Surrogate-model predictions

compound & system & theory & remark & +2/0 ionization level above the VBM [eV] \\
\hline
zinc-blende ZnS & aluminum on the zinc site paired with interstitial sodium & estimated HSE06 & shallow levels aren't counted & 3.29 \\